Predictions of a model fitted to DFT for materials that may not exist (not simulated directly)

ML-DFT (r2SCAN) gives NbSr12Te20W3 (P2/m) an intraband plasma frequency of 0.6 eV.
ML-DFT (PBEsol) gives the (001) surface of V2Ni3Pt (Pmm2) a WF of 5.1 eV.
ML-hybrid DFT (HSE06) gives RbKReH9 (Pnma) an estimated E_g of 6.4 eV.
ML-r²SCAN with HSE06's shift predicts that amorphous Si92B8 oxynitride with 33% N (remark: a learned potential made the glass; this method failed a lab check) has an estimated Tauc gap of 5.4 eV.
ML-RPBE gives the (101) surface of AgInMg3Pd5 (P4/mmm) an E_ads(O) from RPBE of 0.4 eV.
ML-HSEsol predicts that Al8Ga7GeSb16 (P1) has an estimated E_g of 0.1 eV.
ML-DFT (r2SCAN) predicts that Fe76B16Na8 glass (remark: a learned potential made the glass; the modulus is about 15% above a fully relaxed glass's) has a modulus of elasticity in tension of 123 GPa.
ML-r²SCAN with HSE06 band edges predicts that a substitutional vanadium impurity at the Y site in CuS2Y (Pnma) (remark: further charges may be stable) has a charge-state transition level (0/+) referenced to the VBM of 0.4 eV.
ML-DFT (r2SCAN) predicts that Ag3Al3ErRhY4 (Pmm2) (remark: 4f levels left out) has an estimated E_g of 0.0 eV.
ML-RPBE predicts that the (100) surface of Ag23Ni8PPd16 (P1) has a RPBE adsorption energy of CO of -1.2 eV.
ML-DFT (r2SCAN) predicts that O6S2Sn (P21/c) (absolute temperature 300 K) has an isotope-pure lattice thermal conductivity (LTC) of 2.3 W/(m K).
ML-DFT (r2SCAN) gives the (211) surface of B7InLa8O24 (Pm-3m) a surface energy per unit area of 1.1 J m-2.
ML-hybrid DFT (HSE06) gives the point defect H_i in Ag3S2SbSe2 (C2) (remark: further charges may be stable) a charge-state transition level (−/0) referenced to the VBM of 1.0 eV.
ML-hybrid DFT (HSE06) predicts that the point defect Al_Mg in CrMgO4 (Cmcm) (remark: further charges may be stable) has a charge-state transition level (0/+) referenced to the VBM of 2.7 eV.
ML-DFT (r2SCAN) predicts that the (21-30) surface of B2SY2 (P-6m2) has a surface energy per unit area of 1.4 J m-2.
ML-DFT (PBEsol) gives CNbSnTi (P63mc) a B_0 of 160 GPa.